Estimates, from a fitted model

# ML-estimated band-gap energy [eV]; ML-estimated formation enthalpy per atom [eV/atom]
Cs$_{2}$Cu$_{2}$SnS$_{4}$ | 2.33, -0.87
KNa0.1W1.9O6 | 3.34, -2.26
HoSeF | 2.89, -3.13
Sn$_{0.97}$Ca$_{0.03}$S$_{2}$ | 2.19, -0.55
ZnTe4SnAg2 | 0.78, -0.25
EuAg$_{2}$SnSe$_{4}$ | 1.53, -0.80
Cd$_{0.38}$S$_{0.7}$Ga$_{0.3}$P$_{0.62}$ | 2.01, -0.56
La6Sm4Eu5S20 | 1.58, -2.44
ScCu(AsSe3)2 | 1.02, -0.58
KLi$_{2}$GdS$_{3}$ | 3.51, -1.82
Cs$_{3}$Sb$_{0.5}$Bi$_{1.5}$Br$_{9}$ | 2.47, -1.34
Cu$_{3}$NbS$_{3.7}$Se$_{0.3}$ | 2.51, -0.70
K$_{0.9}$Li$_{0.1}$SrB$_{5}$O$_{9}$ | 4.66, -2.79
Ru$_{0.5}$Co$_{0.5}$O$_{2}$ | 0.10, -1.14
RbPr0.9Ce0.1Se2 | 2.50, -1.94
Cd$_{2}$P$_{3}$I$_{0.2}$Cl$_{0.8}$ | 1.94, -0.44
Cs$_{2}$Ti$_{3}$SnO$_{9}$ | 3.35, -2.83
Ag$_{0.04}$Cu$_{1.56}$Zn$_{1.25}$Sn$_{0.98}$Se$_{4}$ | 1.05, -0.52
InP$_{0.48}$Sb$_{0.52}$ | 0.56, -0.22
CaBa$_{2}$As$_{1.4}$P$_{0.6}$ | 1.31, -1.25
Rb$_{5}$Na$_{6}$B$_{11}$O$_{22}$ | 5.63, -2.52
NaCaN | 1.78, -0.53
S$_{0.06}$Se$_{0.94}$ | 1.91, 0.03
Cmcm Mg$_{2}$TaO$_{3}$N | 3.25, -2.60
GdErTe$_{2}$O$_{9}$ | 3.65, -2.33
Sr2V2.85Nb0.15HO9 | 1.70, -2.73
MgH2SiO4 | 7.45, -2.42
P2$_{1}$/c IrP$_{1.96}$Ge$_{0.04}$ | 0.99, -0.71
TlGaS1.8Se0.2 | 2.61, -0.71
europium(III) iodide | 1.71, -1.50
K$_{6}$V$_{3}$Br$_{6}$N$_{5}$ | 2.15, -1.24
Dy$_{3}$InS$_{6}$ | 2.07, -1.93